Within ML-r²SCAN+rVV10 and r²SCAN, rhombohedral Mg5Te4Se (R3m) is found to have a size of hydrostatic d of 0.27 pC/N.
IrC12N4H8S2Cl2 (P-1) was studied in ML-r²SCAN+rVV10, where its Debye temperature of the mean phonon frequency equals 1806 K.